Values estimated by a neural network for real and hypothetical materials.

When Si/Si0.0625Ge0.90625Sn0.03125, coherently strained to (001)-oriented Si is calculated with ML-HSE06 + spin-orbit coupling, the predicted energy gap of Si0.0625Ge0.90625Sn0.03125 is 0.417 eV.

We ran ML-r2SCAN+rVV10 on a K4CdSbAs(0001) slab in R3m (from the bulk band edges) and found that its electron affinity χ is 1.49 eV.

When V12CuS3 (vanadium copper sulfide) in Pmmm is calculated with ML-r²SCAN, the largest principal plasma frequency is 2.35 eV.

We ran ML-r2SCAN, against HSE06's band edges on the Cu_i defect in BaSn3O4 (barium tin oxide) in P-62c and found that its trap depth of the deepest defect level, relative to the nearest band edge is 0.79 eV.